Rough figures, taken from calculations and perturbed at random

{"formula": "wurtzite GaN", "case": "Li on the Ga site", "xc": "approximate HSE06", "transition level above valence band (0/-1) [eV]": 0.43}
{"formula": "hafnon (HfSiO4)", "case": "La substituting for Hf beside an Al atom occupying a Si site", "xc": "approximate HSE06", "remark": "Al_Si–La_Hf can rearrange into a lower defect", "depth of the -1/-2 level below the CBM [eV]": 6.11}
{"formula": "wurtzite AlN", "case": "calcium atom occupying an aluminum site paired with zinc substituting for aluminum", "xc": "approximate HSE06", "binding energy of the pair in charge state 0 [eV]": 0.7}
{"formula": "alpha-Al2O3", "sg": "R-3c", "case": "Mg on Al's site next to N on O's site", "xc": "approximate HSE06", "remark": "Mg_Al–N_O(-2) is lower with its parts further apart", "binding energy at E_F = the conduction band's bottom [eV]": -0.92}
{"formula": "HfO2", "sg": "Pca21", "case": "one N atom in place of a host O atom immediately neighbouring one Ti atom in place of a host Hf atom", "xc": "approximate HSE06", "transition level above valence band (-1/-2) [eV]": 4.02}
{"formula": "4H-SiC", "sg": "P63mc", "case": "nearest-neighbor pair of interstitial H and Al on the Si site", "xc": "approximate HSE06", "location of ε(0/-2) above the valence band edge [eV]": 2.25}
{"formula": "alpha-quartz SiO2", "sg": "P3221", "case": "interstitial Li and the N-on-O substitution on neighbouring sites", "xc": "approximate HSE06", "remark": "the host may rearrange around N_O–Li_i(-2); some electrons of N_O–Li_i(-2) may be the host's own", "location of ε(0/-2) above the valence band edge [eV]": 7.82}
{"formula": "MgO", "case": "Ca interstitial, q = +2, rock-salt", "xc": "approximate r2SCAN", "remark": "r2SCAN's barrier changed by -0.37 eV from the smaller supercell to the larger, so it may not be converged in the cell's size; In r2SCAN a form with the displaced host atom further from the guest, or the host further rearranged, lies up to 0.2 eV below the lowest compact form", "hopping barrier for long-range diffusion (in all three dimensions) [eV]": 1.81}
{"formula": "β-Ga2O3", "case": "Ge substituting for Ga beside F on the O site", "xc": "approximate HSE06", "transition level below conduction band (+2/0) [eV]": 0.22}
{"formula": "BN", "case": "P_N–V_N complex, q = +1, hexagonal", "xc": "approximate r2SCAN", "rate-limiting migration barrier (within the (0 0 1) plane) [eV]": 4.73}
{"formula": "rutile TiO2", "case": "Ti vacancy", "xc": "approximate HSE06", "remark": "sensitive to the host's soft mode; the host may rearrange around v_Ti(0)", "ε(0/-4) above the valence band maximum [eV]": 1.02}
{"formula": "hexagonal La2O3", "sg": "P-3m1", "case": "complex of a germanium atom occupying a lanthanum site and silicon substituting for lanthanum", "xc": "approximate HSE06", "energy gain upon Ge_La(+1) + Si_La(+1) → Ge_La–Si_La(+2) [eV]": -0.32}